# Properties predicted by machine learning for real and hypothetical materials (not calculations)

compound & symmetry & system & functional & remark & result \\
\hline
melt-quenched amorphous TaHfScMgON (20.1 at.% Ta, 7.2 at.% Hf, 5.7 at.% Sc, 4.9 at.% Mg, 29.8 at.% O and 32.3 at.% N) & - & - & ML-r²SCAN+rVV10 & a learned potential made the glass & elastic modulus 146 GPa \\
Be₃Si₃O₆N₂ & Aea2 & (131)-oriented surface & ML-DFT (r2SCAN) & - & surface energy 1.73 J/m² \\
W & Pm-3n & dilute Si solute & ML-DFT (r2SCAN) & - & solution energy referenced to the solute's elemental chemical potential 0.19 eV \\
KNbO₃–LaAl₀.₇₅Y₀.₂₅O₃ heterointerface, pseudomorphic on Ba₀.₅Sr₀.₅ZrO₃(001) & - & - & an ML model of a dielectric-dependent hybrid + spin-orbit coupling & this method failed a lab check & E_v(KNbO₃) - E_v(LaAl₀.₇₅Y₀.₂₅O₃) 0.33 eV \\